Estimates, from a fitted model

For each compound: ML-estimated lattice constant a [Angstrom]; ML-estimated shear modulus μ [GPa]; ML-estimated thermal conductivity [W/mK]; ML-estimated formation enthalpy per atom [eV/atom]; ML-estimated volume per atom [Å³]
cubic MnLiCs2Si6N6 (Fm-3m, no. 225) 8.58, 47.6, 3.6, -0.75, 15.8
CaHf4B4 (P42/nmc) 6.48, 107, 27, -0.70, 14.8
hexagonal Na3Zn2O4 (P63/mmc, no. 194) 4.460, 32.9, 4.1, -1.67, 13.0
trigonal KNiAu3C6Cu6 (P312, no. 149) 5.042, 32.1, 3.7, 0.30, 15.3
hexagonal TbPt0.8Pd0.2Al (P-62m, no. 189) 7.47, 35.7, 13, -1.11, 19.5
tetragonal MoMgAs (P4/nmm, no. 129) 3.840, 54, 4.8, -0.43, 17.3
Mg0.91Ca0.09S (Fm-3m) 5.457, 49.6, 4.4, -1.79, 18.2
tetragonal Re4Ba11O24 (I41, no. 80) 8.64, 35.1, 1.3, -2.66, 16.0
K0.8Cs0.2NiF3 (Pm-3m) 4.391, 40.2, 3.8, -2.62, 13.7
cubic GaP0.17Sb0.83 (F-43m, no. 216) 6.38, 36.4, 7.5, -0.26, 27
tetragonal BaPr0.95Eu0.05CoO4 (I4/mmm, no. 139) 3.830, 59, 2.3, -2.71, 14.1
hexagonal MnLi2H9 (P-62m, no. 189) 6.82, 21.0, 3.2, -0.09, 8.0
rhombohedral LaNi0.23Co0.77O3 (R-3c, no. 167) 5.404, 63, 3.2, -2.58, 11.3
HoTi2Al20 (Fd-3m) 13.54, 52, 17, -0.23, 17.0
tetragonal Br2Ca2Ni3O4 (I4/mmm, no. 139) 4.171, 29.4, 4.2, -1.91, 15.9
hexagonal CaLiCO3F (P-62m, no. 189) 5.729, 28.5, 2.4, -2.68, 12.1